Surrogate-model predictions

ML-estimated r2SCAN predicts that interstitial hafnium (Hf_{i}) diffusion in zinc selenide (1+ charge state) has a migration barrier of 1.45 eV. surrogate r2SCAN predicts that V_{Zn}-mediated Hf_{Zn} diffusion in zinc telluride (neutral charge state) has a migration barrier of 1.48 eV.